Estimates, from a fitted model

Columns: ML-estimated formation enthalpy [eV/at.]; ML-estimated volume per atom [Å³]
ThLi5H6N5 | -0.70 9.7
U2Na2S7 | -1.46 24
K2USi4O12 [P-1] | -3.05 15.3
calcium uranate (CaUO4) | -3.44 13.3
Pu2Mn4P3Au6 | -0.50 17.7
W4UBa7O22 | -2.99 15.3
K1.8PaNa0.2F7 | -3.70 15.4
ThLa3Te13 | -1.11 32
Hg4Th2Hf | -0.39 24
UGeO5 | -2.65 14.8
Th2Ge | -0.68 28
polonium dibromide (PoBr2) | -0.45 34
radium chloride (RaCl2) | -2.93 32
Pd9Np3Yb | -0.70 18.1
UTeO6 | -2.21 14.8
americium tribromide (AmBr3) | -2.00 30
Am12AsRhW2O28 | -3.08 13.7
U0.55Ti2.45O6 | -3.37 11.3
NpLi3S2 | -1.43 17.1
Cs2PoSBr10 | -0.82 36